{"formula": "Ni₃W₇O₂₀(1 1 0)", "sg": "C2/m, #12", "xc": "ML-RPBE", "adsorption energy of O by RPBE [eV]": -0.53}
{"formula": "C₁₃H₁₅NO₂", "sg": "P1̄, #2", "case": "vacancy on the N sublattice (VN)", "xc": "ML-r2SCAN with HSE06 band edges", "remark": "further charges may be stable", "transition level above valence band (0/-1) [eV]": 3.25}